Estimates, from a fitted model

# ML-estimated electron affinity [electronvolts]; ML-estimated volume per atom [Å³]
B₁.₄Er₀.₆Se₃ (R3̄m, No. 166) is 3.84, 21.6
Ag₂ClHN₂O₂P₂ is 3.16, 14.91
I₃GeH₆CN is 3.76, 19.19
CH₆NSiBr₃ (Pm3̄m, No. 221) is 2.58, 16.12
CaB is 2.03, 20.6
AlAs₃Rb₆ is 1.27, 36.2
BrC₂Ca₂K₄N₅ is 0.65, 20.0
Ag₂SnSe₂.₆₉S₀.₃₁ is 4.67, 26.4
LiNa₂Sb is 2.11, 24.9
Ag₄Hg₂S₄SrTe is 3.85, 23.0
P₇Re₃ is 4.67, 14.59
N₃WYb is 3.73, 12.72
cobalt(III) bromide is 5.21, 26.4
Br₃H₅OP₂Sn is 3.25, 19.40
Ti₀.₈₁₂Si₀.₂₀₃S₂ is 5.36, 19.47
Ag₃PS₁₀Sb₃Sm is 3.70, 23.1
F₅Rb₂Y is -0.15, 19.74
thallium tin trichloride is 2.91, 29.5
As₃Cl₄H₅N₄O₂S is 3.45, 16.01
C₃CdI₃KSe₃ is 3.25, 30.5
KAu is 2.02, 30.5
Te₀.₉Se₀.₁ is 4.67, 32.7
AsCuS₂ is 3.78, 19.07
Hg₂N₂Zn is 4.03, 16.14